Task: estimate the ML model of a dielectric-dependent hybrid + SOC result for Sr0.5Ca0.5SnO3/SrTiO3 on NdScO3(001) (remark: this method failed a lab check).
Answer: valence band offset of the first layer with respect to the second layer -1.1 eV

Task: estimate the ML-r2SCAN result for Tb$_{3}$NiGe$_{2}$ in Pnma.
Answer: plasma energy ħω_p 1.6 eV

Q: What does ML-r2SCAN give for a (100)-oriented surface of RhTaO$_{4}$ in P-42$_{1}$m?
A: The ionisation energy is 6.3 eV.

Task: estimate the ML-r2SCAN result for PdAu3 in I4/mmm.
Answer: bulk modulus B 162 GPa

Task: estimate the ML-HSE06 result for a (021)-oriented surface of CaYAgSe$_{2}$S in Cmcm (from the bulk band edges).
Answer: ionisation energy 6.0 eV

Task: estimate the ML-r2SCAN result for a (212)-oriented surface of RaNb$_{7}$O$_{9}$ in P4/mmm.
Answer: E$_{surf}$ 1.6 J/m^2

Q: What does ML-r2SCAN give for amorphous SiO$_{2}$/HfO$_{2}$ with a mixed-oxide dipole layer (50% Ga, 50% V) (remark: a learned potential made the glass; this method failed a lab check; the HfO2 is largely crystalline)?
A: The threshold voltage shift ΔV$_{th}$ is -0.02 V.

Task: estimate the ML-r²SCAN+U result for MnCrSi(PO$_{4}$)$_{3}$ in R3c.
Answer: bulk modulus B 130 GPa

Task: estimate the ML-r2SCAN result for Lu6In2S in Fm-3m.
Answer: plasma energy ħω_p 2.3 eV

Task: estimate the ML-r²SCAN+rVV10 result for single-layer molybdenum disulfide contacted by cadmium(10-10).
Answer: unrelaxed separation energy per unit area 0.4 J/m^2

Task: estimate the ML-r²SCAN+rVV10 with HSE06 band edges result for single-layer MoSSe (Se side down) contacted by hafnium ditelluride (remark: this method failed a lab check).
Answer: φ$_{Bn}$ 1.2 eV

Q: What does ML-HSE06 give for Se2OF8 in P1?
A: The electronic part of the relative permittivity (ε$_{el}$) is 2.2.

Q: What does ML-r2SCAN give for a (11-22)-oriented surface of Mg$_{3}$U$_{2}$MnCo$_{4}$ in P-6m2?
A: The WF is 3.6 eV.

Task: estimate the ML-r2SCAN result for GaZrNbO$_{6}$ in I-4.
Answer: predicted VBM–CBM gap 3.2 eV

Q: What does ML-r²SCAN+rVV10 give for single-layer hafnium diselenide contacted by indium(001)?
A: The unrelaxed separation energy per unit area is 0.4 J/m^2.

Task: estimate the ML-r²SCAN+rVV10 with HSE06 band edges result for a film of molybdenum ditelluride (001) [P2$_{1}$/m] on AlGa$_{3}$N$_{4}$(010) [Cm] [wurtzite (11-20)] (remark: this method failed a lab check).
Answer: φ$_{Bn}$ 2.1 eV

Q: What does ML-r2SCAN give for dicalcium nitride in contact with silicon(100)?
A: The specific interfacial energy is 0.0 J/m^2.

Task: estimate the ML-DD-r²SCANH with spin-orbit coupling result for C$_{8}$H$_{16}$N$_{6}$O$_{6}$S$_{2}$ in P-1.
Answer: predicted VBM–CBM gap 6.3 eV

Task: estimate the ML-r²SCAN on a learned potential's paths result for Ni vacancy diffusion in La$_{2}$Ni$_{4}$SrIn in P-42m (path: the easiest).
Answer: diffusion energy barrier 1.0 eV

Q: What does ML-r²SCAN with HSE06 band edges give for the v$_{Rb}$ defect in Rb$_{4}$CeMo$_{4}$O$_{16}$ in C2/c (in the growth that favours it most) (remark: further charges may be stable)?
A: The defect formation energy E^f for a mid-gap Fermi level is 1.4 eV.

Task: estimate the ML-r2SCAN result for a-H$_{48}$Si$_{52}$ (2.042 g/cc) (remark: a learned potential made the glass).
Answer: low-frequency dielectric constant 11

Q: What does ML-r2SCAN give for CaNiAl$_{3}$ in P2$_{1}$/m?
A: The predicted VBM–CBM gap is 0.0 eV.

Q: What does ML-r2SCAN give for Ti$_{2}$Mn$_{3}$V$_{4}$Cr$_{2}$Co$_{2}$ in C2/m?
A: The predicted VBM–CBM gap is 0.0 eV.

Q: What does ML-r²SCAN+rVV10 give for nickel(001) on a magnesium orthosilicate (100) substrate (remark: this method failed a lab check)?
A: The interface separation energy is 1.3 J/m^2.

Q: What does an ML model of the study of adsorption in HSE06+D4 (starting from r²SCAN's structures) give for a (100)-oriented surface of Mg$_{2}$Ti$_{3}$O$_{8}$ in C2/m?
A: The energy change on hydrogen adsorption using the HSE06 hybrid functional with Grimme's D4 dispersion is 0.7 eV.

Q: What does ML-r2SCAN give for Rb$_{2}$NbAl$_{6}$O$_{15}$ in P-1?
A: The predicted VBM–CBM gap is 1.9 eV.

Task: estimate the ML-r2SCAN result for the (Be_Ir + Ir_Be) defect complex in ZnBe$_{3}$Ir$_{4}$O$_{12}$ in Im-3 (charge: 0).
Answer: energy cost of swapping two nearby atoms 1.2 eV

Task: estimate the ML-r²SCAN+rVV10 with HSE06 band edges result for single-layer platinum ditelluride contacted by gold(111) (remark: this method failed a lab check).
Answer: φ$_{Bn}$ 0.7 eV

Task: estimate the ML-r2SCAN result for Pr$_{3}$O$_{4}$I in Cmcm.
Answer: static ε$_{r}$ 14

Q: What does ML-r²SCAN+rVV10 give for amorphous Hf82Al18 oxynitride with 20% N (remark: a learned potential made the glass)?
A: The density ρ is 8.9 g cm⁻³.

Q: What does ML-r²SCAN+rVV10 give for amorphous Al10Te87Se3 (remark: a learned potential made the glass)?
A: The E-modulus is 20 GPa.

Q: What does ML-r²SCAN+U+rVV10 give for a (0001)-oriented surface of Cr$_{9}$Si$_{2}$O$_{15}$(CH$_{3}$)$_{2}$(FeO$_{3}$) in P-1?
A: The ionisation energy is 5.0 eV.